2L-Pd2SbTe2
functional: ML-r2SCAN+rVV10
remark: this method failed a lab check
work of adhesion (Wad): 0.591 J/m²

Hf3Ni4Rh2 [C2/m, No. 12]
functional: ML-r2SCAN meta-GGA
shear elastic modulus: 59 GPa